Wherever a method is named below, the value is a machine-learned estimate of what it would give, not a calculation or measurement. Some random noise has been added.

The predicted incremental interstitial binding energy for the defect in diamond-cubic Ge made by adding one Zr atom in an interstitial position to the Ga3V cluster (remark: all defects neutral), using estimated hybrid DFT (HSE06), is about 2.48 eV.
The estimated hybrid DFT (HSE06) trap binding energy (last interstitial only, all species neutral, positive if trapped) for an extra Ag atom between lattice sites added to the vacancy-centred Al3V cluster in silicon-I is about 3.0 eV.
The pair binding energy for neutral defects (energy released on pairing) for a defect pair of an antimony-for-silicon substitution and a strontium-for-germanium substitution in zinc-blende Si0.5Ge0.5 (ordered alloy phase), according to estimated hybrid DFT (HSE06), is about 2.0 eV.
Based on estimated hybrid DFT (HSE06), the association energy (> 0 is attractive) for neutral defects for an iron–tantalum defect pair (Fe$_{i}$–Ta$_{i}$) in α-germanium is estimated at 1.9 eV.
The attachment energy (one extra neutral interstitial joining a neutral cluster, positive if bound) that estimated hybrid DFT (HSE06) assigns to the Au_i defect held at a vacancy with one Zn on neighbouring lattice sites in diamond-cubic germanium (Fd-3m) is 4.5 eV.
Estimated hybrid DFT (HSE06) Eb for neutral defects (positive = bound) for a nearest-neighbor Mo_Ge–Ti_Ge pair in diamond-cubic Ge (Fd-3m, #227): 0.6 eV.
